Throughout this document, values are a machine-learned model's estimates of what the named functional would produce, not calculations or measurements. Some random noise has been added.

The short answer is that the ML-r2SCAN interfacial segregation energy (energy at the preferred interface site, taking the semiconductor interior as zero) for an interstitial W atom at the buried interface of Hf5Si3-covered Ge(001) (remark: an idealized interface) is -2.8 eV.
Method: ML-HSE06; property: pairing energy (isolated neutral defects minus neutral pair, positive if bound); structure: a defect pair in Hf0.5Zr0.5O2 in hafnia's polar orthorhombic form, with Hf and Zr in alternate (001) planes with the Hf vacancy next to substitutional W on the Hf site; value: about 3.3 eV.
Modelling a monovacancy with four Se substituted in its first shell in Si (Fd-3m) with the Pd_i defect attached (remark: all defects neutral) with ML-HSE06, one finds that the interstitial trapping energy is 0.7 eV.
This section concerns Sr5Si3 (relaxed from COD 8101453) on SiGe(001) with the Sc interstitial at the interface (remark: an idealized interface), whose segregation energy in ML-r2SCAN is -1.13 eV.
